# A fitted model's guesses for real and hypothetical materials (not calculations)

ML-r2SCAN+rVV10 run on monoclinic Ca5MgSe6 (calcium magnesium selenide) (space group #12) (remark: without LO-TO splitting) finished: highest zone-center phonon = 257 cm-1
ML-r2SCAN run on Al2O3–crystalline CdPtC2 interface (remark: a learned potential made the glass; this method failed a lab check) finished: effective work function = 4.34 eV
ML-r2SCAN+rVV10 with HSE06 band edges run on Al (001)/SiO2 (0001) (quartz type) interface finished: electron barrier = 2.34 eV
ML-r2SCAN and r2SCAN+rVV10 run on monoclinic As2S5Si (space group #14) finished: electronic permittivity = 5.49
ML-LDA run on monoclinic Ti4Zr3N8 (titanium zirconium nitride) (space group #12) finished: bulk modulus = 273 GPa
ML-r2SCAN+rVV10 run on melt-quenched amorphous Al-La-Zr-O (cation ratio Al:La:Zr = 46:35:19) (remark: a learned potential made the glass) finished: formation energy = -3.52 eV/atom
ML-r2SCAN run on ZrO2–largely disordered SiZr interface, with 4.5 O/nm² at the interface (remark: a learned potential made the glass) finished: unrelaxed work of separation = 3.42 J/m²
ML-r2SCAN run on orthorhombic Bi2O5Se (space group #39) finished: electronic permittivity = 4.75
ML-r2SCAN on a learned potential's paths run on ScB2 (space group P6/mmm), B migration by the vacancy mechanism, path: the easiest finished: migration barrier = 2.28 eV
ML-r2SCAN+D3 run on melt-quenched amorphous arsenic-tellurium-selenium (39 at.% As, 44 at.% Te and 17 at.% Se) (remark: a learned potential made the glass) finished: formation energy = 0.08 eV/atom
an ML model of a dielectric-dependent hybrid + SOC run on interface of Ca0.5Pb0.5HfO3 with KTa0.25Nb0.75O3, (001) orientation, at the in-plane lattice constant of NdScO3 (remark: this method failed a lab check) finished: hole barrier from the first layer into the second = 0.93 eV
ML-r2SCAN run on largely disordered La3Ru on amorphous ZrO2 (remark: a learned potential made the glass) finished: unrelaxed work of separation = 4.20 J/m²
ML-r2SCAN run on a-SiO2/a-HfO2 heterostructure with a ternary oxide interlayer of 75 cation% Sc and 25 cation% Ce (remark: a learned potential made the glass; this method failed a lab check; the HfO2 is largely crystalline) finished: threshold shift = -0.304 V
an ML model of a dielectric-dependent hybrid + SOC run on interface of Sr0.5Pb0.5SnO3 with SrHf0.75Ti0.25O3, (001) orientation, at the in-plane lattice constant of LaScO3 (remark: this method failed a lab check) finished: electron barrier from the first layer into the second = 0.80 eV
ML-r2SCAN+rVV10 run on monolayer InSe on Bi(0001) finished: unrelaxed work of separation = 0.25 J/m²
ML-GW (G₀W₀@HSE06) run on La2Zr2GeO9 (space group Fd-3m) finished: predicted band gap = 6.19 eV